Surrogate-model predictions for possibly hypothetical materials

When Ge2H9CoNF7P2 (space group P-1) is calculated with ML-r2SCAN+U+rVV10, the bulk modulus is 15.4 GPa. We ran ML-HSE06 hybrid DFT on Ba₇B₆IrO₁₈ (space group C2/c) and found that its electronic permittivity is 3.19.